Estimates from a network trained on simulations for possibly hypothetical materials (not first-principles results).

crystal	symmetry	functional	predicted direct band gap [eV]
Cs2ZnNp2O7	I4/mmm	ML-r²SCAN	0.93
ZnC2SnN4	Pc	ML-HSE	3.68
AgCoP2O6	C2/c	ML-HSE	4.37
BaTa2S6	P-3	ML-r²SCAN	1.60
Ba6SeO6F6	R-3	ML-r²SCAN	3.11
Tl2MnSnF6	R-3	ML-r2SCAN+U	3.17
Li2TiO(P2O7)	P21/c	ML-r2SCAN+U	3.80
Mo2H6N6	P21/c	ML-r2SCAN+rVV10	2.13
Na3SiSe3	P21/c	ML-r2SCAN+rVV10	3.17
Cs2TlHCl6	I4/mmm	ML-HSE	2.58
KBiO2	P63/mmc	ML-r²SCAN	2.32
barium cobalt tantalate	P-3m1	ML-GW (G₀W₀@r2SCAN)	3.15